Machine-learning estimates, not calculations

{"formula": "P4/nmm HfSiS(001) on P63/mmc Cr2AlC(0001)", "xc": "ML-estimated r2SCAN+rVV10", "work of separation per unit area [J/m^2]": 2.55}